Estimates, from a fitted model

ML-estimated atomic volume [Å³]
GaSe2 is 25.5
MgAlAg2I7 is 36.7
BaHo2B8O16 is 10.88
BaCuSiO3F2 [P6_3/m, no. 176] is 12.87
LiAl6H6 is 12.66
RbCrH4O2F4 is 11.70
Y2Ni12Sb7 is 15.90
PH9PtC3Br2 is 13.05
CuAl0.9Ga0.1 [P6_3mc, no. 186] is 13.87
SbCS3ClF6 [P-1, no. 2] is 18.63
YbDyFeCoO6 [Pnma, no. 62] is 10.99
Tl5Nb2S4Cl9 is 26.4
TiFeAgO3F2 is 12.09
Fe2HgWO5 is 12.94
H7SnI3O2N2 is 16.47
H3S3ClO2 is 15.95